Predictions of a model fitted to DFT (not simulated directly)

monoclinic MgSc2SbSe4 in #10 was studied in ML-r2SCAN+rVV10, where its sunlight absorbed by an opaque piece equals 63.9 %.
Within ML-HSE, triclinic Ba4Ta2Nb2MoO17 in #2 is found to have a predicted least direct gap with spin-orbit coupling of 4.27 eV.
Within ML-r²SCAN, tetragonal Pd2Nb9S6 in #87 is found to have a states at the Fermi level of 0.476 per eV per atom.
Within ML-r²SCAN, Na3Tl9Ru4O16 in P2/c is found to have an elastic constant (C13) of 33 GPa.
Within ML-r²SCAN, tetragonal WRh5Pt2 in #139 is found to have a reflectance (633 nm) of 74.1 %.
monoclinic YSO4Cl in #12 was studied in ML-DD-r2SCANH, where its excess of the least direct gap over the band gap by DD-r2SCANH equals 0.097 eV.
monoclinic YPtZn3 in #11 was studied in ML-r²SCAN, where its least unscreened plasma energy over polarisations equals 3.71 eV.
Mg2Ni3Ir in R-3m was studied in ML-r²SCAN, where its Young's modulus equals 195 GPa.